Estimated by a model fitted to DFT

compound, space group, system, method, binding energy (positive means attraction) for Ca_Hf⁻² + Te_O⁰ ⇌ (Ca_Hf-Te_O)⁻² [eV]
o-HfO₂, "Pca2₁, No. 29", Ca_Hf–Te_O pair, ML-estimated HSE06, 0.42